Rough figures, taken from calculations and perturbed at random

approximate hybrid DFT (HSE06) gives N on a lattice site adjacent to B on a lattice site (N_Ge–B_Ge) in diamond-cubic Ge a binding energy of the complex ((B_Ge–N_Ge)⁰ from B_Ge⁻ + N_Ge⁺, positive if bound) of 0.19 eV.
approximate hybrid DFT (HSE06) predicts that Ag_i diffusion in garnet Y3Al5O12 (q = +1) has a migration energy (E_m) for three-dimensional transport of 0.46 eV.
approximate hybrid DFT (HSE06) predicts that an interstitial H atom adjacent to B on a lattice site (H_i–B_C) in C in Fd-3m has a charge-state transition level (2−/−) under the CBM of -0.06 eV.
approximate hybrid DFT (HSE06) predicts that Cu on Ga's site next to O on As's site in zinc-blende GaAs in F-43m has a binding energy of the complex (Fermi energy at mid-gap, positive if bound) of 0.94 eV.
approximate hybrid DFT (HSE06) gives Ga on Al's site next to a vacancy of N in wurtzite AlN in P63mc a charge-state transition level (2−/−) referenced to the VBM of 5.37 eV.
approximate hybrid DFT (HSE06) gives Mg substituting for Hf adjacent to Al substituting for Zr (Mg_Hf–Al_Zr) in HfZrO4 in Pc (chemically ordered alloy) (remark: Al_Zr–Mg_Hf can rearrange into a lower defect) a binding energy of the complex (Fermi energy at mid-gap, positive if bound) of 0.03 eV.
approximate hybrid DFT (HSE06) predicts that an O-site vacancy adjacent to Ta substituting for Zr (V_O–Ta_Zr) in monoclinic ZrO2 in P2_1/c has a charge-state transition level (2+/3+) referenced to the VBM of 3.56 eV.
approximate hybrid DFT (HSE06) gives Mg substituting for Hf adjacent to Ba substituting for Hf (Mg_Hf–Ba_Hf) in m-HfO2 (remark: the host may rearrange around Ba_Hf–Mg_Hf(0); the host may rearrange around Ba_Hf–Mg_Hf(-2)) a charge-state transition level (2−/0) referenced to the VBM of 1.03 eV.
approximate hybrid DFT (HSE06) predicts that Cl substituting for S adjacent to Cl substituting for S (Cl_S–Cl_S) in molybdenite (MoS2) in P6_3/mmc (remark: Cl_S–Cl_S(+2) has its parts in two layers) has a charge-state transition level (+/2+) referenced to the VBM of 0.35 eV.
approximate hybrid DFT (HSE06) predicts that an O self-interstitial adjacent to Ge substituting for Si (O_i–Ge_Si) in quartz (SiO2) in P3_221 has a binding energy of the complex ((Ge_Si–O_i)⁰ from Ge_Si⁰ + O_i⁰, positive if bound) of 0.14 eV.
approximate hybrid DFT (HSE06) gives an interstitial H atom adjacent to a W-site vacancy (H_i–V_W) in 2H-WSe2 a charge-state transition level (0/+) referenced to the VBM of -0.15 eV.
approximate hybrid DFT (HSE06) gives an interstitial H atom adjacent to B substituting for Mg (H_i–B_Mg) in MgO in Fm-3m a binding energy of the complex ((B_Mg–H_i)⁰ from B_Mg⁺ + H_i⁻, positive if bound) of 4.26 eV.
approximate hybrid DFT (HSE06) predicts that N migration by the vacancy mechanism in In2O3 in Ia-3 (bixbyite, on O's site, paired with a vacancy of O, charge +1) has a migration energy (E_m) for three-dimensional transport of 0.89 eV.
approximate DFT (r2SCAN) predicts that Na_i diffusion in β-Ga2O3 (q = +1) has a migration barrier along [0 1 0] of 0.66 eV.
approximate hybrid DFT (HSE06) gives P substituting for C adjacent to Cl substituting for C (P_C–Cl_C) in 4H-SiC a charge-state transition level (0/+) referenced to the VBM of 2.77 eV.
approximate hybrid DFT (HSE06) gives Be on B's site next to Mg on B's site in h-BN in P63/mmc (remark: Be_B–Mg_B(0) has rearranged away from the named sites) a binding energy of the complex (neutral pair from neutral constituents, positive if bound) of 1.79 eV.